Surrogate-model predictions

| compound | method | remark | work of separation [J/m²] |
|---|---|---|---|
| Ta5N6(0001) on Ti2AlC(0001) | surrogate r2SCAN+rVV10 | - | 2.63 |
| Mn2Au(001) on Rb2O(110) | surrogate r2SCAN+rVV10 | this method failed a lab check: work of separation | 1.21 |
| P63/mmc Ti2InN(0001) on P-31m Ta2N(10-10) | surrogate r2SCAN+rVV10 | - | 4.51 |
| MgB2(0001) on CsCuO(100) | surrogate r2SCAN+rVV10 | this method failed a lab check: work of separation | 0.85 |
| Im-3m W(111) on Pnma PbCl2(001) | surrogate r2SCAN+rVV10 | this method failed a lab check: work of separation | 1.49 |
| R-3m Ti8C5(0001) on Im-3m Fe(111) | surrogate r2SCAN+rVV10 | - | 4.24 |
| RuAl(110) on CrBr3(0001) | surrogate r2SCAN+rVV10 | this method failed a lab check: work of separation | 0.45 |
| P4/nmm ZrSiS(001) on P2/c Lu2WO6(001) | surrogate r2SCAN+rVV10 | this method failed a lab check: work of separation | 0.8 |
| IrO2(110) on Ru5Si3(010) | surrogate r2SCAN+rVV10 | - | 3.2 |
| CuTe(001) on Ga3PO7(11-20) | surrogate r2SCAN+rVV10 | this method failed a lab check: work of separation | 0.26 |
| Ti3Se4(10-10) on Nb5Si3(101) | surrogate r2SCAN+rVV10 | - | 2.18 |
| hexagonal CdSe(10-10) on TlAgTe(001) | surrogate r2SCAN+rVV10 | - | 0.46 |
| Mo(110) on Ti3SiC2(10-12) | surrogate r2SCAN+rVV10 | - | 4.51 |
| Ru(0001) on Mo-ended SrMoO3(001) (cubic perovskite structure) | surrogate r2SCAN+rVV10 | this method has passed no lab check, and failed one on pairs that react | 3.02 |
| Sb(0001) on YSb(100) | surrogate r2SCAN+rVV10 | - | 0.48 |
| Ti2AlC(0001) on ZrTe5(010) | surrogate r2SCAN+rVV10 | - | 2.33 |